Surrogate-model predictions

- CaF2 in Fm-3m, bismuth migration by the interstitial mechanism, fluorite-type, charge +1: ML-predicted r2SCAN kinetic barrier to long-range diffusion 1.19 eV
- ZnSe in F-43m, migration of interstitial manganese, zinc-blende, charge +2: surrogate r2SCAN migration barrier 0.54 eV
- cubic Sc2O3 in Ia-3, one C atom in place of a host Sc atom in the first coordination shell of As occupying one O site: ML-predicted HSE06 binding energy (positive if they attract) (between neutral defects) 4.75 eV
- low quartz (SiO2), single Sr atom replacing Si next to an empty O lattice site: estimated HSE06 binding energy (positive if they attract) (Sr_Si(0) + v_O(+2) → Sr_Si–v_O(+2)) 4.19 eV
- beta-Ga2O3 in C2/m, single La atom replacing Ga and the Ga_i defect on neighbouring sites: ML-estimated HSE06 binding energy (attraction positive) for La_Ga(0) + Ga_i(+3) → La_Ga–Ga_i(+3) 0.37 eV
- Hf0.5Zr0.5O2 in hafnia's polar orthorhombic form, with Hf and Zr in alternate (001) planes, La-on-Hf substitution as a nearest neighbour of Lu on the Hf sublattice: estimated HSE06 fixed-charge binding energy (q = +1) 0.83 eV
- alpha-BeO, complex of magnesium in place of one beryllium atom and an extra, interstitial cobalt atom: ML-predicted HSE06 pair binding energy for a Fermi level at the valence band's top -0.22 eV
- 4H-SiC, single B atom replacing Si adjacent to N at an interstitial site: ML-HSE06 binding energy (positive if they attract) (B_Si(-1) + N_i(-1) → B_Si–N_i(-2)) 0.38 eV
- ZrSiO4 in I41/amd, Sb(i) [+1], zircon-type: ML-estimated r2SCAN activation energy for migration 0.57 eV
- rutile titanium(IV) oxide in P4$_2$/mnm, vanadium diffusing interstitially, +2 charge state: estimated HSE06 migration barrier 1.56 eV
- monoclinic HfO2, niobium in place of one hafnium atom paired with tungsten on the hafnium site: estimated HSE06 (remark: shallow levels aren't counted) E_C − ε(+2/+1) 2.39 eV
- 2H-AlN, nearest-neighbour pair of Fe substituting for Al and an extra Cl atom between lattice sites: ML-predicted HSE06 (remark: shallow levels aren't counted) position of the -1/-2 level above the VBM 4.06 eV
- diamond (C), one Fe atom in an interstitial position as a nearest neighbour of a vacant C site: ML-HSE06 binding energy (positive if they attract) (between neutral defects) 8.03 eV
- θ-Al2O3, substitutional manganese on the aluminum sublattice next to interstitial carbon: ML-HSE06 (remark: shallow levels aren't counted) transition level above valence band (-1/-2) 5.35 eV
- zinc-blende SiGe, interstitial F next to interstitial K, an ordered alloy: surrogate HSE06 binding energy (positive if they attract) (Fermi level at mid-gap) 0.6 eV
- BAs, Na(B) diffusing via V(B) [+1], zinc-blende: estimated r2SCAN migration barrier 3.35 eV